Approximate values from a learned model for possibly hypothetical materials (not simulated directly):

Compound & Space group & Theory & Conduction-band effective mass [m₀] \\
\hline
NpSrK$_{2}$S$_{4}$ & P2/m & ML-r²SCAN+rVV10 & 7 \\
HfAgKCl$_{6}$ & P$\bar{3}$1c & ML-r²SCAN+rVV10 & 6 \\
MgYCsS$_{3}$ & Cmcm & ML-r²SCAN+rVV10 & 0.7 \\
Bi$_{2}$DyO$_{4}$Cl & P4/mmm & ML-r²SCAN & 0.3 \\
AsO3H & P21/m & ML-r²SCAN+rVV10 & 0.5 \\
Ge$_{2}$SiAs$_{2}$ & C2/m & ML-r²SCAN & 0.3 \\
C$_{16}$H$_{17}$ClO$_{2}$Sn & Cc & ML-r²SCAN+rVV10 & 7 \\
C$_{4}$H$_{4}$La$_{6}$O$_{7}$ & P$\bar{1}$ & ML-r²SCAN+rVV10 & 4 \\
BiY$_{3}$S$_{6}$ & R$\bar{3}$ & ML-r²SCAN+rVV10 & 1.4 \\
Zn5O4S & Cmc21 & ML-r²SCAN & 0.21 \\
SrSnN2 & R-3m & ML-r²SCAN & 0.20 \\
AgNa$_{3}$K$_{3}$P$_{11}$ & P$\bar{3}$m1 & ML-r²SCAN & 0.7 \\
ScCaBO$_{4}$ & P2$_{1}$/m & ML-r²SCAN & 2.1 \\
GdSc$_{2}$FeO$_{6}$ & Pc & ML-r²SCAN+U & 23 \\
Be9ReW3AuN14 & P-1 & ML-r²SCAN+rVV10 & 1.4 \\
ZnO2 & P-1 & ML-r²SCAN & 1.3 \\